Calculated results with some random noise added

Sn on Si's site next to interstitial H in α-quartz SiO2 [P3221] was studied in approximate HSE06, where its transition level above valence band (+1/0) equals 4.59 eV. The (V(O)–Zr(Y)) defect complex in C-type Y2O3 was studied in approximate HSE06, where its transition level above valence band (-1/-2) equals 6.04 eV.